Formula; Symmetry; Theory; Formation energy [eV per atom]
Ni5RuZn4; P4/mmm; ML-DFT-r2SCAN; -0.14